Surrogate-model predictions for real and hypothetical materials

* Zr4Fe2Si3Ir (P4/mbm): ML-r2SCAN meta-GGA hyperbolic bandwidth 0.000 eV
* NiFeZrIr (P4mm): ML-r2SCAN meta-GGA perceptual lightness L* 80.3
* Cs₃Te₂Br₉ (P3̄m1): ML-r2SCAN + SOC conduction band spin splitting parameter α_c 0.0000 eV Å
* InBiTl₂Se₄ (R3̄m), T = 300 K: ML-r2SCAN meta-GGA heat-capacity-weighted mean anharmonic linewidth relative to frequency (%) 6.78
* NbZrGaO₆ (Pnma): ML-r2SCAN meta-GGA predicted minimum direct energy gap 3.48 eV
* GaInCo₂Fe₂W₂ (P4̄m2): ML-r2SCAN meta-GGA relative change in magnetic moment per unit volumetric strain, (dM/M)/(dV/V) 1.61
* Fe₃InV₄ (P4/mmm): ML-r2SCAN meta-GGA D(E_F) 0.73 per eV per atom
* InCoSbO₆ (P3̄1c): ML-r2SCAN+U shifted to the HSE06 gap n_c(589 nm) 2.41